ML-DFT (r2SCAN) predicts that GeRuO3 [Ama2] has an imaginary relative permittivity (2nk) at 633 nm of 4.5.
ML-DFT (r2SCAN) predicts that SnMo5V6 [Immm] has an imaginary relative permittivity (2nk) at 633 nm of 29.8.